Surrogate-model predictions

CuAu-type InGaAs2, potassium substituting for indium neighboring beryllium substituting for gallium (K_{In}–Be_{Ga}), alloy with ordered site occupancy by estimated hybrid DFT (HSE06) -> binding energy (positive if they attract) (Fermi level at mid-gap) 0.2 eV
BN (F-43m), Li on B's site next to a vacancy of N by estimated hybrid DFT (HSE06) -> binding energy (positive if they attract) (Fermi level at mid-gap) 3.58 eV
AlN, niobium substituting for aluminum neighboring cadmium substituting for aluminum (Nb_{Al}–Cd_{Al}) by ML-hybrid DFT (HSE06) -> binding energy (positive if they attract) (Cd_Al(-1) + Nb_Al(+2) → Cd_Al–Nb_Al(+1)) 1.18 eV
Ge, lithium interstitial neighboring nickel at a substitutional site (Li_{i}–Ni_{Ge}) by ML-predicted hybrid DFT (HSE06) -> binding energy (positive if they attract) (Fermi level at mid-gap) 0.75 eV
MgO (Fm-3m), B on Mg's site next to Mn on Mg's site by ML-hybrid DFT (HSE06) -> binding energy (positive if they attract) (B_Mg(-1) + Mn_Mg(-1) → B_Mg–Mn_Mg(-2)) 1.43 eV
diamond (C), bismuth at a substitutional site neighboring beryllium at a substitutional site (Bi_{C}–Be_{C}) by surrogate hybrid DFT (HSE06) -> binding energy (positive if they attract) (between neutral defects) 6.5 eV
HfZrO4 (Pc), sulfur substituting for oxygen neighboring calcium substituting for hafnium (S_{O}–Ca_{Hf}), alloy with ordered site occupancy by estimated hybrid DFT (HSE06) -> binding energy (positive if they attract) (Ca_Hf(-2) + S_O(0) → Ca_Hf–S_O(-2)) 0.21 eV
α-Al2O3 (R-3c), copper substituting for aluminum neighboring arsenic substituting for aluminum (Cu_{Al}–As_{Al}) by ML-estimated hybrid DFT (HSE06) -> binding energy (positive if they attract) (between neutral defects) 4.24 eV
GaN, calcium substituting for gallium neighboring carbon substituting for nitrogen (Ca_{Ga}–C_{N}) by estimated hybrid DFT (HSE06) -> binding energy (positive if they attract) (between neutral defects) 0.76 eV
ZnSe, strontium substituting for zinc neighboring indium substituting for zinc (Sr_{Zn}–In_{Zn}) by estimated hybrid DFT (HSE06) -> binding energy (positive if they attract) (between neutral defects) 0.02 eV
HfSiO4 (I41/amd), Ge on Hf's site next to Na on Si's site by ML-estimated hybrid DFT (HSE06) -> binding energy (positive if they attract) (Fermi level at the conduction band's bottom) -1.44 eV
α-quartz SiO2, nitrogen interstitial neighboring sulfur substituting for oxygen (N_{i}–S_{O}) by surrogate hybrid DFT (HSE06) -> binding energy (positive if they attract) (S_O(+1) + N_i(+2) → S_O–N_i(+3)) 0.4 eV
cubic Y2O3, zirconium substituting for yttrium neighboring copper substituting for yttrium (Zr_{Y}–Cu_{Y}) by ML-predicted hybrid DFT (HSE06) -> binding energy (positive if they attract) (Cu_Y(+1) + Zr_Y(+1) → Cu_Y–Zr_Y(+2)) 0.12 eV
Si2N2O (Cmc21), Li on Si's site next to Sb on Si's site by ML-estimated hybrid DFT (HSE06) -> binding energy (positive if they attract) (between neutral defects) 4.68 eV
anatase (TiO2), lithium substituting for titanium neighboring beryllium substituting for titanium (Li_{Ti}–Be_{Ti}) by estimated hybrid DFT (HSE06) -> binding energy (positive if they attract) (Be_Ti(-2) + Li_Ti(-3) → Be_Ti–Li_Ti(-5)) -0.38 eV
Si, palladium at a substitutional site neighboring germanium at a substitutional site (Pd_{Si}–Ge_{Si}) by ML-estimated hybrid DFT (HSE06) -> binding energy (positive if they attract) (between neutral defects) 0.1 eV